Estimates from a network trained on simulations for real and hypothetical materials

[ML-HSE06, on the structure from r2SCAN+U] MgGaMoO4 (Imma): high-frequency dielectric constant = 4.02
[ML-r2SCAN] InGeIrO₆ (P3̄1c): high-frequency dielectric constant = 9.5
[ML-r2SCAN] BiZrNaO₄ (I2₁3): high-frequency dielectric constant = 4.35
[ML-r2SCAN and r2SCAN+rVV10] Ag2Pd3S4 (Fmmm): high-frequency dielectric constant = 13.2